ML-r²SCAN gives amorphous Nb₁₄.₁Hf₁₄.₄Ta₂.₁O₆₉.₄ (remark: a learned potential made the glass) a zero-frequency dielectric constant of 20.
ML-r²SCAN gives amorphous In59Zn36Ge5 oxide (remark: a learned potential made the glass) a zero-frequency dielectric constant of 15.
ML-r²SCAN predicts that amorphous SiC₀.₂₃₅ (mass density 2.298 g cm⁻³) (remark: a learned potential made the glass) has a zero-frequency dielectric constant of 17.
ML-r²SCAN gives amorphous La73Mg27 oxide (remark: a learned potential made the glass) a zero-frequency dielectric constant of 24.
ML-r²SCAN gives amorphous Si₁₆Ti₈.₇Zn₆.₅B₅.₁O₆₃.₆ (remark: a learned potential made the glass) a zero-frequency dielectric constant of 8.
ML-r²SCAN predicts that amorphous GeTeSe (atomic ratio Ge:Te:Se = 24:41:35) (remark: a learned potential made the glass) has a zero-frequency dielectric constant of 15.
ML-r²SCAN predicts that amorphous Ta₂₅.₁Si₄.₁O₇₀.₈ (remark: a learned potential made the glass) has a zero-frequency dielectric constant of 16.
ML-r²SCAN gives amorphous Fe61Ge32B7 oxide (remark: a learned potential made the glass) a zero-frequency dielectric constant of 11.
ML-r²SCAN predicts that amorphous Zn82Sn18 oxide (remark: a learned potential made the glass) has a zero-frequency dielectric constant of 14.
ML-r²SCAN predicts that amorphous Ta₂₂.₅Ba₁₀.₆O₆₆.₉ (remark: a learned potential made the glass) has a zero-frequency dielectric constant of 15.
ML-r²SCAN gives amorphous La₁₅.₈Mg₁₄.₁Al₁₂.₈O₅₇.₂ (remark: a learned potential made the glass) a zero-frequency dielectric constant of 16.
ML-r²SCAN predicts that amorphous As53Zr28Al13Ti6 oxide (remark: a learned potential made the glass) has a zero-frequency dielectric constant of 11.